Machine-learning estimates, not calculations

Task: estimate the ML-predicted r²SCAN+rVV10 result for monoclinic NbSe3(10-1) on rhombohedral BiAlO3(11-20) (remark: this method failed a lab check: work of separation).
Answer: interfacial work of separation 0.37 J/m²

Q: What does ML-predicted r²SCAN+rVV10 give for Pm-3m ZrIr3(100) on Cmcm LaRh(010)?
A: The interfacial work of separation is 4.04 J/m².

Q: What does ML-predicted r²SCAN+rVV10 give for orthorhombic ScSi(010) on monoclinic CaGa4O7(110) (remark: this method failed a lab check: work of separation)?
A: The interfacial work of separation is 2.27 J/m².

Q: What does ML-predicted r²SCAN+rVV10 give for cubic TiTc(100) on tetragonal RuO2(110)?
A: The interfacial work of separation is 6.08 J/m².

Task: estimate the ML-predicted r²SCAN+rVV10 result for Pm-3m AuZn(111) on P42/mnm CoGa3(111).
Answer: interfacial work of separation 2.2 J/m²

Task: estimate the ML-predicted r²SCAN+rVV10 result for cubic ThTe(110) on hexagonal PbI2(0001) (remark: this method failed a lab check: work of separation).
Answer: interfacial work of separation 0.6 J/m²

Q: What does ML-predicted r²SCAN+rVV10 give for tetragonal FeNi(100) on orthorhombic HfGe2(021)?
A: The interfacial work of separation is 3.44 J/m².

Task: estimate the ML-predicted r²SCAN+rVV10 result for cubic NdB6(111) on cubic Th(100).
Answer: interfacial work of separation 2.26 J/m²